Surrogate-model predictions for materials that may not exist (not calculations)

Sc₂MoO₆ [P2₁2₁2₁] was studied in ML-HSE06 with spin-orbit coupling where it matters, averaged at 300 K, over all directions, where its HSE06 mean hole effective mass m_h* equals 7.1 m₀.
Within ML-HSE06 with spin-orbit coupling where it matters, averaged at 300 K, over all directions, Na₆Se₇ [P2₁/m] is found to have a HSE06 mean hole effective mass m_h* of 1.31 m₀.
Within ML-r2SCAN+rVV10, C₁₃H₁₁ClN₂Se₇ [P1̄] is found to have a hole effective mass of 5.1 m₀.
Within ML-DFT-r2SCAN, Cs2AgCu3F12 [R-3m] is found to have a hole effective mass of 4.9 m₀.
Sc₄GaCuGeTe₁₀ [C2/m] was studied in ML-r2SCAN+rVV10, where its hole effective mass equals 0.70 m₀.
Tl₂InGaGe₂Cl₁₂ [C2] was studied in ML-r2SCAN+rVV10, where its hole effective mass equals 2.24 m₀.
Within ML-DFT-r2SCAN, BiTiSbO6 [P21/c] is found to have a hole effective mass of 1.38 m₀.
Within ML-DFT-r2SCAN, CuAlOS [R3m] is found to have a hole effective mass of 1.15 m₀.
SnNb(TaO4)3 [R3c] was studied in ML-DFT-r2SCAN, where its hole effective mass equals 5.0 m₀.
Cs3RhF6 [Immm] was studied in ML-DFT-r2SCAN, where its hole effective mass equals 38 m₀.
Within ML-DFT-r2SCAN, lutetium tantalate [P2/c] is found to have a hole effective mass of 2.30 m₀.
Ge3S2Se [P3m1] was studied in ML-r2SCAN+rVV10, where its hole effective mass equals 0.42 m₀.
PbTeSe₃ [Pnma] was studied in ML-r2SCAN, averaged at 300 K, over all directions, where its mean hole effective mass m_h* equals 0.74 m₀.
Within ML-DFT-r2SCAN, CaTlPO [C2] is found to have a hole effective mass of 0.47 m₀.
Within ML-r2SCAN+rVV10, CsRb₃Zn₄Au₃S₈I [Cccm] is found to have a hole effective mass of 1.55 m₀.
Within ML-r2SCAN+rVV10, KPb2(CO3)2F [P63/mmc] is found to have a hole effective mass of 1.84 m₀.